These calculated values have been blurred a little, so none is exact.

In this work, the E_b for neutral pair from neutral constituents (> 0 is attractive) for a Si–vacancy defect pair (Si(Ge)–V(Ge)) in rutile germania (remark: the host may rearrange around Si_Ge–v_Ge(0); Si_Ge–v_Ge can rearrange into a lower defect; v_Ge(0) can rearrange into a lower defect; the host may rearrange around v_Ge(0); v_Ge can rearrange into a lower defect) at the approximate DFT-HSE06 level is about 0.10 eV.
For a Ga–S defect pair (Ga(Zn)–S(O)) in ZnO (zinc oxide), approximate DFT-HSE06 gives the E_b for neutral pair from neutral constituents (> 0 is attractive) as about -0.4 eV.
For a Mg–vacancy defect pair (Mg(Al)–V(O)) in rhombohedral perovskite LAO, we find the approximate DFT-HSE06 E_b for neutral pair from neutral constituents (> 0 is attractive) to be about 3.2 eV.
The value we adopt for the approximate DFT-HSE06 E_b for neutral pair from neutral constituents (> 0 is attractive) of a Ca–Mg defect pair (Ca(Al)–Mg(Al)) in AlN (aluminum nitride) is about 0.4 eV.
The approximate DFT-HSE06 value of the E_b for neutral pair from neutral constituents (> 0 is attractive) for a N–P defect pair (N(Te)–P(Te)) in ZnTe (zinc telluride) is about 0.27 eV.
Evaluating the E_b for neutral pair from neutral constituents (> 0 is attractive) for Ga on Zr's site next to Y on Zr's site in monoclinic ZrO2 (P21/c) (remark: the host may rearrange around Ga_Zr–Y_Zr(0)) with approximate DFT-HSE06 gives about 1.92 eV.
This section concerns a F–Sc defect pair (F(O)–Sc(Zr)) in monoclinic zirconium dioxide, whose E_b for neutral pair from neutral constituents (> 0 is attractive) in approximate DFT-HSE06 is 4.83 eV.
At the approximate DFT-HSE06 level, the E_b for neutral pair from neutral constituents (> 0 is attractive) for a Bi–In defect pair (Bi(Ge)–In(Ge)) in Ge (germanium) is 1.25 eV.
The E_b for neutral pair from neutral constituents (> 0 is attractive) that approximate DFT-HSE06 assigns to a Li–Ti defect pair (Li(Ga)–Ti(Ga)) in β-gallium(III) oxide is 3.01 eV.
Estimated E_b for neutral pair from neutral constituents (> 0 is attractive) for a Ga–Zn defect pair (Ga(Al)–Zn(Al)) in AlN (aluminum nitride) (approximate DFT-HSE06): about 0.2 eV.
Checked the approximate DFT-HSE06 E_b for neutral pair from neutral constituents (> 0 is attractive) for a Ti–F defect pair (Ti(Hf)–F(i)) in monoclinic hafnia (P2_1/c) (remark: the host may rearrange around Ti_Hf–F_i(0); Ti_Hf–F_i can rearrange into a lower defect; the host may rearrange around F_i(0); F_i can rearrange into a lower defect) and got about -0.30 eV.
Result for a Hf–O defect pair (Hf(Al)–O(N)) in AlN (aluminum nitride), approximate DFT-HSE06 level, E_b for neutral pair from neutral constituents (> 0 is attractive): about 1.81 eV.
Note that the approximate DFT-HSE06 E_b for neutral pair from neutral constituents (> 0 is attractive) for a F–vacancy defect pair (F(C)–V(C)) in 4H-silicon carbide is 2.3 eV.
Our approximate DFT-HSE06 estimate of the E_b for neutral pair from neutral constituents (> 0 is attractive) for a vacancy–H defect pair (V(O)–H(i)) in monoclinic hafnia (P2_1/c) (remark: the atom fills the vacancy) is 3.02 eV.
Note on a Si–H defect pair (Si(B)–H(i)) in c-boron arsenide: E_b for neutral pair from neutral constituents (> 0 is attractive) with approximate DFT-HSE06 is 2.1 eV.
We consider a vacancy of Al next to a vacancy of O in θ-Al2O3 (C2/m), for which the approximate DFT-HSE06 E_b for neutral pair from neutral constituents (> 0 is attractive) is about 7.37 eV.
Approximate DFT-HSE06 puts the E_b for neutral pair from neutral constituents (> 0 is attractive) for Ti on Hf's site next to a vacancy of O in HfSiO4 (I41/amd) at 0.19 eV.
